# Estimates from a network trained on simulations for materials that may not exist

Calculations on AlB₆NbTi in No. 187 with ML-r2SCAN yield a speed of sound (transverse waves) of 6.30 km/s.
With ML-r2SCAN, we obtain for BaRh₂Si₂ in No. 139 a speed of sound (transverse waves) of 2.81 km/s.
With ML-r2SCAN+U, we obtain for MgO₅Sm₂Sr in No. 71 a speed of sound (transverse waves) of 3.21 km/s.
With ML-r2SCAN+rVV10, we obtain for C₆H₂Cl₃OEr in No. 15 a speed of sound (transverse waves) of 1.70 km/s.